# Surrogate-model predictions (not calculations)

ScTi2Ir2 (space group Cmcm) was studied in ML-r²SCAN, where its stiffness matrix element C44 equals 82.0 GPa.
MnCu3As2 (space group Pmma) was studied in ML-r²SCAN, where its stiffness matrix element C44 equals 32.7 GPa.
Within ML-r2SCAN+U, MnZn2O4 (space group Imma) is found to have a stiffness matrix element C44 of 88.2 GPa.
MnCa2O3 (space group I4/mmm) was studied in ML-r2SCAN+U, where its stiffness matrix element C44 equals 72.5 GPa.
Zn2Y5SrSb6 (space group P-3m1) was studied in ML-r²SCAN, where its stiffness matrix element C44 equals 36.0 GPa.
Within ML-r²SCAN, SiMo2Ru2W4Se12 (space group I-42m) is found to have a stiffness matrix element C44 of 43.6 GPa.
Within ML-r²SCAN, AlCu2Ni6 (space group P-1) is found to have a stiffness matrix element C44 of 105.4 GPa.
Within ML-r2SCAN+rVV10, Ta2CSb2 (space group R-3m) is found to have a stiffness matrix element C44 of 5.2 GPa.
Within ML-r²SCAN, CdMg2S3 (space group Cc) is found to have a stiffness matrix element C44 of 22.8 GPa.
Within ML-r²SCAN, ordered ScSn1.8Ge1.2Rh4 (space group I4/mmm) is found to have a stiffness matrix element C44 of 54.5 GPa.
KSrHfF7 (space group Pnna) was studied in ML-r²SCAN, where its stiffness matrix element C44 equals 23.3 GPa.
Within ML-r²SCAN, Zn8Sr5 (space group I-43m) is found to have a stiffness matrix element C44 of 17.1 GPa.